{"compound": "BL Ta2NiTe6", "method": "ML-r²SCAN+rVV10", "remark": "this method failed a lab check", "W_sep [J/m2]": 0.35}
{"compound": "Ni3GeO5", "space_group": "P-1", "method": "ML-r²SCAN+U", "conduction-band effective mass [m_0]": 0.4}
{"compound": "Tl2S3", "space_group": "P21/m", "system": "(30-1) surface", "method": "ML-DFT-r2SCAN", "IP [eV]": 4.8}
{"compound": "AlP/Ga0.0625Al0.9375As interface, strained to InP (001)", "method": "ML-HSE06 + SOC", "remark": "this method failed a lab check", "conduction band offset of the second layer with respect to the first layer [eV]": 0.4}